All results below come from a machine-learned surrogate that estimates what the named method would give; none is a calculation or measurement. Some random noise has been added.

In estimated r²SCAN, the segregation energy per dopant atom associated with substitutional Te on the Si site at the junction of ErGa2 (relaxed from COD 1525485) and SiGe(100) (remark: an idealized interface) is -2.75 eV.
With exchange and correlation described by estimated r²SCAN, the interface segregation energy (referenced to the dopant inside the semiconductor, negative if the best interface site attracts it) for an interstitial Zn atom where Hf5Si3 meets Ge(100) (remark: an idealized interface) is -2.5 eV.
Evaluating the bulk-to-interface transfer energy (dopant energy at the best interface site minus that in the semiconductor) for the Sb-on-Si substitution at the buried interface of Cu3Se2 (relaxed from COD 9009856)-covered Si(110) (remark: an idealized interface) with estimated r²SCAN gives -0.57 eV.
Our estimated r²SCAN estimate of the segregation energy (negative when the best interface site is more stable than a site inside the semiconductor) for one Bi atom in place of a host Si atom at the buried interface of TiB-covered Si(100) (remark: an idealized interface) is -1.1 eV.
The estimated r²SCAN value of the segregation energy (final minus initial energy as the dopant leaves the semiconductor interior for the best interface site) for the ZrMo2 (relaxed from COD 1522745)/SiGe(110) heterointerface hosting the B_i defect (remark: an idealized interface) is about -3.51 eV.
Note that the estimated r²SCAN dopant segregation energy (positive if the dopant prefers the semiconductor interior to every interface site) for the Mg-on-Ge substitution at an interface site in the ZrGe2 (C49)/Ge(110) stack (remark: an idealized interface) is -1.3 eV.
We report the estimated r²SCAN energy of segregation (dopant at the optimal interface site minus dopant in the semiconductor) for Ga at a site normally held by Si at the interface of Si(100) with an overlayer of EuSi2 (ThSi2 type) (remark: an idealized interface) as -1.01 eV.
In the estimated r²SCAN description of a single Sb atom replacing Si located at the Si(100)/Pt3In boundary (remark: an idealized interface), the best-site segregation energy is about -0.5 eV.
The estimated r²SCAN prediction for the interfacial segregation energy (energy at the preferred interface site, taking the semiconductor interior as zero) of As on a host lattice site at the plane of contact between Pt and Ge(110) (remark: an idealized interface) is -1.5 eV.
For Sc3Si5 on Si(100) with the Ga_Si substitutional defect at the interface (remark: an idealized interface), estimated r²SCAN gives the minimum segregation energy (interface minus semiconductor interior, at the most favourable site) as about -1.2 eV.
The value we adopt for the estimated r²SCAN segregation energy (minimum dopant energy over interface sites minus its energy within the semiconductor) of one Mn atom in an interstitial position at the interface that Ge(110) forms with GdSi (FeB type) (remark: an idealized interface) is about -3.19 eV.
Property: interface segregation energy; system: the In-on-Si substitution at the junction of a-Zr0.7La0.3O1.85 and Si(100) (remark: an idealized interface; a learned potential made the glass); estimated r²SCAN value: about -0.26 eV.
If estimated r²SCAN is used for the S interstitial at the buried interface of a-Al2Hf2O7-covered Si(100) (remark: an idealized interface; a learned potential made the glass), the resulting segregation energy (minimum dopant energy over interface sites minus its energy within the semiconductor) is about -2.2 eV.
